Surrogate-model predictions

{"formula": "Os(0001)/Y2SiO5(−111) interface", "xc": "ML-predicted r2SCAN+rVV10", "remark": "this method failed a lab check: a work of adhesion's change between two substrates", "work of separation [J/m²]": 1.3}
{"formula": "HfMo2(100)/V(110) stack", "xc": "ML-predicted r2SCAN+rVV10", "work of separation [J/m²]": 4.98}
{"formula": "P63/mmc Ta3AlC2(0001) on P4/mmm NbRu(110)", "xc": "ML-predicted r2SCAN+rVV10", "work of separation [J/m²]": 5.61}
{"formula": "AlAs(111)A/RuAl2(001) stack", "xc": "ML-predicted r2SCAN+rVV10", "work of separation [J/m²]": 1.77}